Estimated by a model fitted to DFT

monoclinic NbSb2(001) covered by hexagonal Nb3Se4(10-10) was studied in surrogate r2SCAN+rVV10, where its separation work equals 1.61 J/m2.